Surrogate-model predictions (not simulated directly)

According to ML-r2SCAN+rVV10, a-Ta$_{0.58}$Ti$_{0.28}$Bi$_{0.14}$O$_{2.22}$ (remark: a learned potential made the glass) has a Young's modulus of 91 GPa.